{"formula": "NbLiB2O6", "sg": "Pmn21, No. 31", "xc": "ML-r²SCAN", "static k value": 12}